{"formula": "Al₂Cr₃O₁₂", "sg": "Pbcn", "case": "substitutional chlorine on the oxygen site", "xc": "ML-HSE06", "remark": "further charges may be stable", "ε(0/+1) − E_v [eV]": 2.10}
{"formula": "RbBaTiTaO6", "sg": "P-1", "xc": "ML-r2SCAN", "high-frequency dielectric constant": 4.54}
{"formula": "Si (111) (Fd3̄m) grown on InGa₃N₄ (010) (Cm) [wurtzite (11-20)]", "xc": "ML-r²SCAN+rVV10 with HSE06 band edges", "E_v(Si) - E_v(InGa₃N₄) [eV]": 1.43}
{"formula": "PtSi₃ on top of a-SiO₂", "xc": "ML-r2SCAN", "remark": "a learned potential made the glass; this method failed a lab check", "eWF [eV]": 4.22}
{"formula": "AcScTa₆N₁₂", "sg": "Pmc2₁", "xc": "ML-r2SCAN", "compression modulus [GPa]": 223}
{"formula": "Ra₇MgTi₈O₂₄", "sg": "I4mm", "case": "Ra/Mg site exchange, charge: 0", "xc": "ML-r2SCAN", "formation energy of a pair of neighbouring anti-site defects [eV]": 2.46}
{"formula": "Li₂NdAgOTeS", "sg": "P2₁/c", "xc": "ML-HSE06", "remark": "4f levels left out", "predicted band gap [eV]": 2.53}
{"formula": "amorphous H56C32Ba8O4 at 1.895 g/cm³", "xc": "ML-r2SCAN", "remark": "a learned potential made the glass", "static dielectric constant": 6.74}
{"formula": "ZrCrPt2", "sg": "P4/mmm", "xc": "ML-r2SCAN", "predicted band gap [eV]": 0.00}
{"formula": "In₁₈.₆Sn₈.₃Zn₆.₃Ga₆.₃O₆₀.₄ glass", "xc": "ML-r²SCAN+rVV10", "remark": "a learned potential made the glass", "mass density (ρ) [g/cm³]": 6.45}
{"formula": "amorphous SiO₂/HfO₂ with a mixed-oxide dipole layer (75% Ba, 25% Te)", "xc": "ML-r2SCAN", "remark": "a learned potential made the glass; this method failed a lab check; the HfO2 is largely crystalline", "threshold voltage shift [V]": -1.191}
{"formula": "Li₂B₂S₅", "sg": "Cmcm", "case": "(1 3 1) slab", "xc": "ML-r2SCAN", "γ_surf [J m⁻²]": 0.19}
{"formula": "Y6Zr2MnGe3Se18", "sg": "C2/c", "xc": "ML-r²SCAN+rVV10", "isotropic average of the lattice thermal conductivity tensor at 300 K without isotopic disorder (phonon Boltzmann equation, r2SCAN meta-GGA) [W m-1 K-1]": 0.90}
{"formula": "In₀.₂₅Ga₀.₇₅As₀.₃₁₂₅Sb₀.₆₈₇₅/In₀.₄₃₇₅Al₀.₅₆₂₅As₀.₅Sb₀.₅ heterojunction, coherently strained to (001)-oriented GaSb", "xc": "ML-HSE06 with spin–orbit coupling", "remark": "this method failed a lab check", "E_v(In₀.₂₅Ga₀.₇₅As₀.₃₁₂₅Sb₀.₆₈₇₅) - E_v(In₀.₄₃₇₅Al₀.₅₆₂₅As₀.₅Sb₀.₅) [eV]": 0.40}
{"formula": "Na₄Pu₃InS₈", "sg": "R3̄m", "xc": "ML-r2SCAN", "formation energy per atom [eV per atom]": -1.70}
{"formula": "InₓAl₁₋ₓP (x = 0.375)/AlAs₁₋ₓPₓ (x = 0.1875) heterojunction, coherently strained to (001)-oriented AlAs₀.₆₈₇₅Sb₀.₃₁₂₅", "xc": "ML-HSE06 with spin–orbit coupling", "remark": "this method failed a lab check", "E_c(AlAs₀.₈₁₂₅P₀.₁₈₇₅) - E_c(In₀.₃₇₅Al₀.₆₂₅P) [eV]": 0.00}
{"formula": "InP/In0.4375Al0.1875Ga0.375As on Ge(110)", "xc": "ML-HSE06 with spin–orbit coupling", "remark": "this method failed a lab check", "E_v(InP) - E_v(In₀.₄₃₇₅Al₀.₁₈₇₅Ga₀.₃₇₅As) [eV]": -0.33}
{"formula": "Sc₇CuBr₁₂", "sg": "R3", "xc": "ML-r2SCAN", "plasma frequency [eV]": 0.79}
{"formula": "Zr₂₀Bi₁₃.₉Te₁.₈O₆₄.₃ glass", "xc": "ML-r²SCAN with HSE06's shift", "remark": "a learned potential made the glass; this method failed a lab check", "predicted Tauc band gap [eV]": 3.70}
{"formula": "KNa5I6", "sg": "C2/m", "case": "(20-1) surface", "xc": "ML-r²SCAN+rVV10", "γ_surf [J m⁻²]": 0.24}
{"formula": "LaAlO₃ (101̄0)/Cd (0001) interface", "xc": "ML-r²SCAN+rVV10 with HSE06 band edges", "Schottky barrier height for electrons [eV]": 1.48}
{"formula": "Si₂₀.₅La₁₃.₆Y₁.₈O₆₄.₁ glass", "xc": "ML-r2SCAN", "remark": "a learned potential made the glass", "predicted E_g (with band tails) [eV]": 4.58}
{"formula": "amorphous SiO2/HfO2 with an oxide layer of 75% B and 25% Gd", "xc": "ML-r2SCAN", "remark": "a learned potential made the glass; this method failed a lab check; the HfO2 is largely crystalline", "threshold voltage shift [V]": -0.263}
{"formula": "glassy iron-silicon-boron-phosphorus (66 at.% Fe, 16 at.% Si, 4 at.% B and 14 at.% P)", "xc": "ML-r2SCAN", "remark": "a learned potential made the glass", "mass density (ρ) [g/cm³]": 6.66}
{"formula": "β-AlIn0.25Ga0.75O3/β-Al1.25In0.25Ga0.5O3 on β-AlGaO3(010)", "xc": "an ML model of a dielectric-dependent hybrid with spin–orbit coupling", "remark": "this method failed a lab check", "E_c(β-Al₁.₂₅In₀.₂₅Ga₀.₅O₃) - E_c(β-AlIn₀.₂₅Ga₀.₇₅O₃) [eV]": 0.13}
{"formula": "NbAu₂ (112̄0) (P6/mmm)/SrBi₂Ta₂O₉ (100) (Cmc2₁)", "xc": "ML-r²SCAN+rVV10", "remark": "this method failed a lab check", "work of separation (WoS) [J m⁻²]": 2.40}
{"formula": "La0.5Bi0.5ScO3/LaScO3 on KNb0.5Sb0.5O3(001)", "xc": "an ML model of a dielectric-dependent hybrid with spin–orbit coupling", "remark": "this method failed a lab check", "E_v(La₀.₅Bi₀.₅ScO₃) - E_v(LaScO₃) [eV]": 0.82}
{"formula": "OsP₂ (101) (Pnnm) grown on Cd₂GeAs₄ (001) (Pnma)", "xc": "ML-r²SCAN+rVV10 with HSE06 band edges", "E_v(OsP₂) - E_v(Cd₂GeAs₄) [eV]": -0.34}
{"formula": "crystalline TiTaC2 on amorphous Al2O3 with 7 O/nm² between them", "xc": "ML-r2SCAN", "remark": "a learned potential made the glass; this method failed a lab check", "eWF [eV]": 4.28}
{"formula": "CaMg₂Sb₂", "sg": "P3̄m1", "xc": "ML-HSE06", "high-frequency dielectric constant": 8.9}
{"formula": "Tl₃Zn₂F₇", "sg": "I4/mmm", "xc": "ML-r2SCAN", "static dielectric constant": 25.7}
{"formula": "TaS₂ (0001) (P6₃/mmc)/MgI₂ (0001) (P3̄m1)", "xc": "ML-r²SCAN+rVV10", "remark": "this method failed a lab check", "work of separation (WoS) [J m⁻²]": 0.20}